Machine-learning estimates for known or invented materials (not first-principles results).

With ML-DFT-r2SCAN, we obtain for Sm7V8TcO32 in C2 (remark: 4f moments left out) a magnetization M of 0.06 μB/atom.

Calculations on Rh6C5S in C2/m with ML-DFT-r2SCAN yield a magnetization M of 0.00 μB/atom.